Surrogate-model predictions

According to estimated r2SCAN, W atom at an interstitial site [0] in GeO2 (space group P42/mnm) (rutile) has a kinetic barrier to long-range diffusion of 1.89 eV.
According to ML-estimated r2SCAN, interstitial N atoms carrying total charge 0 in wurtzite ZnO has a rate-limiting migration barrier of 1.64 eV.
At the ML-r2SCAN level, the interstitial Ag atom [+2] in HfSiO4 (zircon-type) shows a long-range migration barrier of 0.3 eV.
At the ML-r2SCAN level, interstitial Ba atoms carrying total charge +2 in BN (zinc-blende) shows a long-range migration barrier of 2.34 eV.
According to ML-predicted r2SCAN, the +2 state of Cr_int in α-Al2O3 has a migration barrier of 3.77 eV.
At the ML-r2SCAN level, Hf(W) diffusing via V(W) in bcc W shows a diffusion barrier of 1.96 eV.
At the estimated r2SCAN level, the +6 state of interstitial W atoms in ZrO2 (space group P42/nmc) (tetragonal) shows a diffusion barrier of 2.85 eV.
According to ML-estimated HSE06, interstitial Al atoms carrying total charge +3 in SiGe (space group F-43m) (ordered zinc-blende) has a migration barrier of 0.96 eV.
At the estimated r2SCAN level, diffusing N interstitials [-1] in HfO2 (monoclinic) shows a migration energy of 1.91 eV.
At the surrogate HSE06 level, interstitial Sb diffusion in ZnSe (space group F-43m) (zinc-blende, charge +3) shows a migration energy of 1.19 eV.
According to estimated r2SCAN, Cd_C–V_C pair carrying total charge -2 in SiC (space group F-43m) (3C) has an activation energy for migration of 4.9 eV.
According to surrogate r2SCAN, diffusing Mo interstitials in charge state +1 in AlAs (space group F-43m) (zinc-blende) has a migration enthalpy of 1.45 eV.
At the estimated r2SCAN level, mobile interstitial Be with charge 0 in MgO (space group Fm-3m) (rock-salt) shows a kinetic barrier to long-range diffusion of 1.77 eV.
According to estimated HSE06, interstitially diffusing W in charge state +2 in GaSb (space group F-43m) (zinc-blende) has a rate-limiting migration barrier of 1.27 eV.
According to ML-predicted r2SCAN, interstitially diffusing C, q = +2 in Cu2O (cuprite) has a hopping barrier for long-range diffusion of 0.96 eV.
According to surrogate HSE06, the +2 state of interstitially diffusing Si in YOF (space group R-3m) (rhombohedral) has a migration barrier of 1.5 eV.
According to estimated r2SCAN, vacancy-assisted Se on O sites (with V_O) in charge state 0 in α-quartz SiO2 has a migration barrier of 4.98 eV.
At the surrogate HSE06 level, Au migration by the interstitial mechanism in Ga2O3 (space group C2/m) (β-phase, charge +3) shows an energy barrier for diffusion (excluding formation) of 1.07 eV.
According to ML-estimated r2SCAN, vacancy-mediated chromium diffusion in Au (space group Fm-3m) (fcc, on Au's site, paired with a vacancy of Au) has an energy barrier for diffusion (excluding formation) of 0.76 eV.
At the estimated r2SCAN level, the interstitial Sn atom, q = +2 in GaP (space group F-43m) (zinc-blende) shows a long-range migration barrier of 1.37 eV.
At the surrogate HSE06 level, the Cl_Ge-V_Ge pair, q = +1 in Ge (diamond-cubic) shows a rate-limiting migration barrier of 1.83 eV.
According to surrogate r2SCAN, Ga_Si bound to a nearest-neighbour Si vacancy in NiSi2 (space group Fm-3m) (fluorite-type) has a migration barrier of 1.75 eV.
According to ML-predicted r2SCAN, N migration by the interstitial mechanism in Y3Al5O12 (space group Ia-3d) (garnet, charge -3) has a rate-limiting migration barrier of 1.48 eV.
At the surrogate HSE06 level, Si_i, q = 0 in InGaAs2 (ordered zinc-blende) shows a long-range migration barrier of 0.62 eV.